GdVO4 [I41/a], O migration by the vacancy mechanism, charge: -2, path: the easiest / ML-r2SCAN on a learned potential's paths / migration barrier 0.58 eV
Mg3Al4In2Se12 [P-3, #147], interstitial Mg (Mg_i) diffusion, ion charge: 2, path: the easiest / ML-HSE06 on a learned potential's paths / migration barrier 1.00 eV
LuThSe2 [R-3m, #166], vacancy-mediated Se self-diffusion, ion charge: -2, path: the easiest / ML-r2SCAN on a learned potential's paths / migration barrier 1.88 eV
Ti3Ni4Al [P4/mmm, #123], interstitial Ni (Ni_i) diffusion, path: the easiest / ML-r2SCAN on a learned potential's paths / migration barrier 0.20 eV
sodium orthoniobate (Na3NbO4) [I-43m, #217], vacancy-mediated Na self-diffusion, ion charge: 1, path: the easiest / ML-r2SCAN on a learned potential's paths / migration barrier 0.48 eV
Ca3BeO4 [P3m1, #156], vacancy-mediated Ca self-diffusion, ion charge: 2, path: the easiest / ML-r2SCAN on a learned potential's paths / migration barrier 0.93 eV
beryllium sulfide (BeS) [P6_3mc, #186], vacancy-mediated S self-diffusion, ion charge: -2, path: the easiest / ML-r2SCAN on a learned potential's paths / migration barrier 2.34 eV
SrBeSi5 [P2_1/c, #14], vacancy-mediated Sr self-diffusion, path: the easiest / ML-r2SCAN on a learned potential's paths / migration barrier 1.47 eV
CaGa4O7 [C2/c], Ca migration by the interstitial mechanism, charge: 2, path: the easiest / ML-r2SCAN on a learned potential's paths / migration barrier 0.74 eV
Y3ThN4 [R-3m], N migration by the vacancy mechanism, path: the easiest / ML-r2SCAN on a learned potential's paths / migration barrier 2.82 eV
Sr2ZrO4 [Pbam, #55], vacancy-mediated O self-diffusion, ion charge: -2, path: the easiest / ML-r2SCAN on a learned potential's paths / migration barrier 0.71 eV
LiCl·H2O [Cmcm], H migration by the vacancy mechanism, charge: 1, path: the easiest / ML-r2SCAN on a learned potential's paths / migration barrier 0.28 eV
Y5Se4 [I4/m, #87], vacancy-mediated Se self-diffusion, path: the easiest / ML-r2SCAN on a learned potential's paths / migration barrier 1.91 eV
SrIn2O4 [P21/c], O migration by the vacancy mechanism, charge: -2, path: the easiest / ML-HSE06 on a learned potential's paths / migration barrier 0.53 eV
HgCdTe2 [P-4m2, #115], interstitial Cd (Cd_i) diffusion, ion charge: 2, path: the easiest / ML-HSE06 on a learned potential's paths / migration barrier 0.53 eV
Mg4B6O13 [I-43m], O migration by the vacancy mechanism, charge: -2, path: the easiest / ML-r2SCAN on a learned potential's paths / migration barrier 1.35 eV